amorphous Hf0.6Ca0.4O1.6 on GaN
functional: ML-r2SCAN with hybrid band edges
remark: a learned potential made the glass; this method failed a lab check
conduction-band offset ΔE$_c$ (Hf$_{0.6}$Ca$_{0.4}$O$_{1.6}$ minus GaN): 1.9 eV